Machine-learning estimates for real and hypothetical materials (not first-principles results).

crystalline Zr<sub>3</sub>AlC<sub>4</sub>/Al<sub>2</sub>O<sub>3</sub>
functional: ML-r2SCAN meta-GGA
remark: a learned potential made the glass
unrelaxed W<sub>ad</sub>: 2.93 J m⁻²